Ru2Ta3 [No. 83], Ta_Ru–Ru_Ta double antisite, charge: 0 / ML-DFT (r2SCAN) / total energy change on exchanging the positions of two nearby atoms: 0.95 eV
amorphous La57Y22Si21 oxide / ML-DFT (r2SCAN) (remark: a learned potential made the glass) / estimated electronic gap counting tail states: 4.17 eV